Estimated by a model fitted to DFT

[ML-r2SCAN+rVV10] film of TmTl(110) on cubic ZnS(110) (remark: this method failed a lab check: work of separation): interfacial work of separation = 1.6 J/m^2
[ML-r2SCAN+rVV10] film of Pd(100) on TaO2(110): interfacial work of separation = 2.1 J/m^2
[ML-r2SCAN+rVV10] film of MgPSe3(0001) on CdF2(111): interfacial work of separation = 0.4 J/m^2
[ML-r2SCAN+rVV10] I4/mmm NbPd3(001) on F-43m InP(100) (remark: this method failed a lab check: work of separation): interfacial work of separation = 3.3 J/m^2
[ML-r2SCAN+rVV10] I-4 Ni3P(100) on Pbcn FeAl3Si2(001): interfacial work of separation = 3.9 J/m^2
[ML-r2SCAN+rVV10] film of NbPd3(112) on Zr2Ni(101): interfacial work of separation = 3.9 J/m^2
[ML-r2SCAN+rVV10] film of LiC(011) on BaCu4S3(021): interfacial work of separation = 1 J/m^2
[ML-r2SCAN+rVV10] Pbcn Mo2C(101) on Pm-3m AuZn(110): interfacial work of separation = 3 J/m^2
[ML-r2SCAN+rVV10] film of AlTi4N3(0001) on CdTe(110) (remark: this method failed a lab check: work of separation): interfacial work of separation = 2.1 J/m^2
[ML-r2SCAN+rVV10] film of LaSn3(110) on SiO2(100) (P41212) (remark: this method failed a lab check: work of separation): interfacial work of separation = 2.5 J/m^2
[ML-r2SCAN+rVV10] film of LaCuO3(01-12) on HoHg(100): interfacial work of separation = 6.7 J/m^2
[ML-r2SCAN+rVV10] film of Ag3PSe4(010) on La2O2S(0001): interfacial work of separation = 0.6 J/m^2
[ML-r2SCAN+rVV10] film of IrSi(010) on NbB(010): interfacial work of separation = 4.3 J/m^2
[ML-r2SCAN+rVV10] film of PtSi(101) on AgAuF4(110) (remark: this method failed a lab check: work of separation): interfacial work of separation = 1.5 J/m^2
[ML-r2SCAN+rVV10] film of VIr3(111) on TaTe2(20-1): interfacial work of separation = 1.6 J/m^2
[ML-r2SCAN+rVV10] film of Ta2C(0001) on Ir2Si(010): interfacial work of separation = 6 J/m^2
[ML-r2SCAN+rVV10] film of CuAu(110) on Ir4Si5(001): interfacial work of separation = 2.8 J/m^2
[ML-r2SCAN+rVV10] film of Ti2N(110) on NdSe(100): interfacial work of separation = 2.1 J/m^2
[ML-r2SCAN+rVV10] film of TaB2(10-11) on SnSb2Te4(0001) (remark: this method failed a lab check: work of separation): interfacial work of separation = 0.8 J/m^2
[ML-r2SCAN+rVV10] film of Ta2Se(001) on Ag2GeO3(001) (remark: this method failed a lab check: work of separation): interfacial work of separation = 0.7 J/m^2
[ML-r2SCAN+rVV10] Ba(110)/rock salt-structured TaN(110) (remark: this method has passed no lab check, and failed one on pairs that react): interfacial work of separation = 2.5 J/m^2
[ML-r2SCAN+rVV10] film of PtSn2(110) on NiS(11-20): interfacial work of separation = 1.1 J/m^2
[ML-r2SCAN+rVV10] film of FeRh(100) on YB12(110): interfacial work of separation = 5 J/m^2
[ML-r2SCAN+rVV10] film of AlSb(110) on cubic CdS(110): interfacial work of separation = 1.4 J/m^2
[ML-r2SCAN+rVV10] film of Ti3AlC(100) on KBr(100) (remark: this method failed a lab check: work of separation): interfacial work of separation = 0.5 J/m^2
[ML-r2SCAN+rVV10] P63/mmc Os(10-11) on I4/mcm CuAl2(101): interfacial work of separation = 4.5 J/m^2
[ML-r2SCAN+rVV10] AgMg(110)/Mo2B(101) (remark: this method has passed no lab check, and failed one on pairs that react): interfacial work of separation = 2.8 J/m^2
[ML-r2SCAN+rVV10] film of Cd(0001) on Co2FeAl(111): interfacial work of separation = 2.4 J/m^2
[ML-r2SCAN+rVV10] film of NiS(11-20) on TaO2(101): interfacial work of separation = 1.6 J/m^2
[ML-r2SCAN+rVV10] I4/m Ba2CaWO6(001) on Fd-3m ZnGa2O4(100): interfacial work of separation = 2.1 J/m^2
[ML-r2SCAN+rVV10] film of CoSi2(111) on MoP(0001): interfacial work of separation = 4.7 J/m^2
[ML-r2SCAN+rVV10] film of Y3Ge5(001) on NaBr(100) (remark: this method failed a lab check: work of separation): interfacial work of separation = 0.4 J/m^2